Machine-learning estimates, not calculations

* Fm-3m CoSi2(111) on Cmcm NiB(111): surrogate r2SCAN+rVV10 work of separation per unit area 2.9 J/m^2
* NdGa2(10-12)/TiGa3(112): surrogate r2SCAN+rVV10 work of separation per unit area 2.2 J/m^2
* Pmmn Cu3Al(021) on P63mc CuI(10-10): surrogate r2SCAN+rVV10 (remark: this method failed a lab check: work of separation) work of separation per unit area 1.1 J/m^2
* P-62m TaN(10-10) on Fm-3m CoSi2(110): surrogate r2SCAN+rVV10 work of separation per unit area 3.7 J/m^2
* NbSe2(0001)/CuAlS2(101): surrogate r2SCAN+rVV10 (remark: this method failed a lab check: work of separation) work of separation per unit area 0.3 J/m^2
* CsS(011)/perovskite CaSnO3(100): surrogate r2SCAN+rVV10 work of separation per unit area 0.5 J/m^2
* ThGe(100)/SrCuAs(0001): surrogate r2SCAN+rVV10 (remark: this method failed a lab check: work of separation) work of separation per unit area 0.7 J/m^2
* Nb(110) on SiO2(111) (α-cristobalite structure): surrogate r2SCAN+rVV10 (remark: this method failed a lab check: a work of adhesion's change between two substrates) interface separation energy 1.5 J/m^2
* Al(111) in contact with PbF2(111): surrogate r2SCAN+rVV10 (remark: this method failed a lab check: a work of adhesion's change between two substrates) interface separation energy 0.9 J/m^2
* Ta2B(101)/KMgF3(100): surrogate r2SCAN+rVV10 (remark: this method failed a lab check: work of separation) work of separation per unit area 1 J/m^2
* Mo(110)/Ni2Si(101): surrogate r2SCAN+rVV10 work of separation per unit area 4.6 J/m^2
* PdCu3(100)/TiAlN2(001) [rock salt (100)]: surrogate r2SCAN+rVV10 work of separation per unit area 2.6 J/m^2
* Au(111)/TiSi(210): surrogate r2SCAN+rVV10 work of separation per unit area 2.2 J/m^2
* BaF2(111)/AlP(110): surrogate r2SCAN+rVV10 work of separation per unit area 1.1 J/m^2
* YGe(010)/KCuO2(010): surrogate r2SCAN+rVV10 (remark: this method failed a lab check: work of separation) work of separation per unit area 2.5 J/m^2
* MoB2(10-11)/PdGe(011): surrogate r2SCAN+rVV10 work of separation per unit area 2.8 J/m^2
* LaPb3(110)/Mo3Ga(110): surrogate r2SCAN+rVV10 work of separation per unit area 3.1 J/m^2
* Mo3Ge(100)/Mg(10-11): surrogate r2SCAN+rVV10 work of separation per unit area 2.5 J/m^2
* Co2MnGa(110)/YbSi2(10-11): surrogate r2SCAN+rVV10 work of separation per unit area 3 J/m^2
* Fm-3m Co2FeAl(110) on P42/mnm CrO2(110): surrogate r2SCAN+rVV10 work of separation per unit area 2.1 J/m^2
* BeO(11-20)/CoF2(110): surrogate r2SCAN+rVV10 work of separation per unit area 0.9 J/m^2
* MoGe2(101)/Ni3C(11-23): surrogate r2SCAN+rVV10 work of separation per unit area 3.5 J/m^2
* VB2(10-12)/Pt2Ge(10-11): surrogate r2SCAN+rVV10 work of separation per unit area 3.9 J/m^2
* NbAs(103)/MgCu2(100): surrogate r2SCAN+rVV10 work of separation per unit area 2.2 J/m^2